At the ML-r2SCAN with HSE06 band edges level, a vacant magnesium site in tetragonal NaMgP in P4/nmm (Δμ at the growth limit of lowest defect ΔH_f) (remark: further charges may be stable) shows a formation energy for E_F in the middle of the band gap of 1.26 eV.
At the ML-r²SCAN level, crystalline Hf₃Au on an Al₂O₃ substrate (remark: a learned potential made the glass; this method failed a lab check) shows an effective workfunction Φ_eff of 3.72 eV.
According to ML-r2SCAN+D3, non-crystalline Ga₀.₁Si₀.₁₁As₀.₂₈Se₀.₀₉S₀.₄₂ (remark: a learned potential made the glass) has an energy of formation of -0.32 eV atom⁻¹.
According to ML-r²SCAN, non-crystalline Ge₀.₇₂Ti₀.₁₇Mg₀.₁₁O₁.₈₉ (remark: a learned potential made the glass) has an estimated E_g (with band tails) of 3.38 eV.
At the ML-r2SCAN+rVV10 level, the monoclinic PuSi₇Se₂₀ (101̄) surface in Cm shows an E_surf of 0.15 J m⁻².
At the ML-r²SCAN level, the (110) surface of Nd2Zr3W3N12 in P1 (remark: 4f levels left out) shows a VBM depth below vacuum of 5.07 eV.
At the ML-HSE06 level, a hafnium self-interstitial in cubic strontium hafnate (SrHfO₃) in Pm3̄m (remark: further charges may be stable) shows a (+/0) CTL above the VBM of 4.88 eV.
According to an ML model of an optimally tuned hybrid with spin-orbit coupling, monoclinic Na₂HfSe₃ in C2/m has an estimated band gap of 2.78 eV.
According to ML-HSE06, orthorhombic Sr₂PN₃ in Cmce has an electronic part of the relative permittivity (ε_el) of 4.56.
According to ML-r2SCAN+rVV10, tetragonal BeCd₇GeTe₁₀ in P4/mnc has a ΔH_f of -0.37 eV atom⁻¹.
At the ML-r²SCAN level, tetragonal Cs₆ZrTi₂As₆ in P4̄ shows a static dielectric constant of 13.2.
At the ML-r2SCAN+rVV10 level, the monoclinic B₈SbAs₅P₂ (010) surface in Pm shows a VBM depth below vacuum of 5.13 eV.
At the ML model of a learned potential level, non-crystalline Ge₀.₁₄Se₀.₈₆ shows a mass per unit volume of 4.00 g/cm³.
According to ML-r²SCAN, Cd₃Pb on a HfO₂ substrate (remark: a learned potential made the glass) has an unrelaxed work of separation of 0.44 J m⁻².
At the ML-r²SCAN level, La6P2N in P21/c shows a ΔH_f of -1.14 eV atom⁻¹.
At the ML model of a dielectric-dependent hybrid with spin–orbit coupling level, the interface of β-Al₀.₂₅In₀.₅Ga₁.₂₅O₃ with β-(InₓGa₁₋ₓ)₂O₃ (x = 0.125) grown on β-Ga₂O₃(001) (remark: this method failed a lab check) shows a valence-band edge of β-Al₀.₂₅In₀.₅Ga₁.₂₅O₃ above that of β-In₀.₂₅Ga₁.₇₅O₃ of 0.17 eV.
According to ML-r2SCAN+rVV10, Ge5As5P24 in P-1 has an effective mass of electrons of 0.90 m₀.
At the ML-r²SCAN level, the (10-10) surface of Mg2ZnO3 in P-3m1 (from the bulk band edges) shows a VBM depth below vacuum of 7.86 eV.
At the ML-r²SCAN level, amorphous P51B31Al18 (remark: a learned potential made the glass; the modulus is about 15% above a fully relaxed glass's) shows a Young's modulus of 101 GPa.
According to ML-r²SCAN, silicon dissolved at low concentration in niobium metal (Nb) has an impurity solution energy relative to its pure element of -1.10 eV.
At the ML-DD-RSH-CAM with spin-orbit coupling level, rhombohedral ScAl₂InO₆ in R3̄ shows an estimated band gap of 7.20 eV.
At the ML-r2SCAN with HSE06 band edges level, the MgIr₂/F-terminated diamond(111) interface (remark: this method failed a lab check) shows a Φ_Bn of 0.61 eV.
At the ML-DD-RSH-CAM level, substitutional potassium on the barium site in stillwellite-type barium borophosphate (remark: further charges may be stable) shows a (0/-) CTL above the VBM of 2.12 eV.
According to ML-r2SCAN+rVV10 with HSE06 band edges, rock-salt ErAs(100)/Ag₂HgCTe₄(001) (I4̄2m) (remark: this method failed a lab check; 4f levels left out) has a Φ_Bn of 0.18 eV.
According to ML-r2SCAN+rVV10, the orthorhombic SbZr₂Se₄ (010) surface in Pmm2 has an electron work function of 4.81 eV.
According to ML-r²SCAN, amorphous SiO₂/HfO₂ with a mixed-oxide dipole layer (50% Ba, 50% Sr, 10.9×10¹⁴ cations/cm²) (remark: a learned potential made the glass; this method failed a lab check; the HfO2 is largely crystalline) has a threshold voltage shift of -1.289 V.
According to ML-rev-vdW-DF2, hexagonal ScAl₂Si₃ in P6/mmm has a ΔH_f of -0.15 eV atom⁻¹.
At the ML-r²SCAN level, trigonal AgZn₇Ga₄ in P3̄m1 shows an estimated band gap of 0.00 eV.
At the ML-r2SCAN+rVV10 level, monoclinic CaH₃SBr₃ in Cm shows a B_0 of 11.5 GPa.
At the ML-r2SCAN+rVV10 level, non-crystalline Te₀.₄₉Se₀.₅₁ (remark: a learned potential made the glass) shows a Young's modulus of 16.8 GPa.
According to ML-revTPSS, tetragonal BaLa₄Nb₅ in P4/mmm has a ΔH_f of 0.21 eV atom⁻¹.
According to ML-r²SCAN, trigonal KRb₃Li₄(O₂)₄ in P3̄m1 has an electronic dielectric permittivity ε_el (r2SCAN meta-GGA) of 2.62.